# Approximate values from a learned model for materials that may not exist

With ML-HSE06, we obtain for Al2AgAuO2 [P3m1] a predicted E_gap of 0.00 eV.